Estimated by a model fitted to DFT

ML-estimated r2SCAN+rVV10 predicts that R-3m BaTiF6(01-12) on P43212 ZnP2(001) has a work of separation (WoS) of 0.46 J m⁻². ML-estimated r2SCAN+rVV10 predicts that a Cu(111) coating on Mn5Si3-structured Ti$_5$Si$_3$(10−10) (remark: this method has passed no lab check, and failed one on pairs that react) has an interfacial cleavage energy of 3.39 J m⁻².